Rough figures, taken from calculations and perturbed at random

When W on Hf's site next to a vacancy of O in monoclinic HfO2 is calculated with approximate HSE06, the pair binding energy (W_Hf(+2) + v_O(+2) → W_Hf–v_O(+4)) is -0.88 eV.